A fitted model's guesses for real and hypothetical materials

formula  symmetry  system  theory  median τ of heat-carrying phonons [ps]
Mg2As2Te2S3  Pm, No. 6  T = 300 K  ML-r2SCAN+rVV10  10
Ca2Mg4MoWN8  P63  at 300 K  ML-r²SCAN  21
MgHf4(AsO4)6  Cc  at 300 K  ML-r²SCAN  7
AgCrSi2O6  C2/c, No. 15  T = 300 K  ML-r2SCAN+U  4
Ca2In2O5  Ima2, No. 46  T = 300 K  ML-r²SCAN  8
Er2Zr2O7  C2/m  at 300 K  ML-r²SCAN  9
BiY3S6  P2_1/m, No. 11  T = 300 K  ML-r²SCAN  3.9
Rb2CuAgSnTe4  P-1, No. 2  T = 300 K  ML-r²SCAN  9
La3NbO7  P-1, No. 2  T = 300 K  ML-r²SCAN  7
B5P3S3  Pmm2  at 300 K  ML-r²SCAN  58
CaAgP  Pnma, No. 62  T = 300 K  ML-r²SCAN  10
HfSnSeS3  Pmn21  at 300 K  ML-r2SCAN+rVV10  18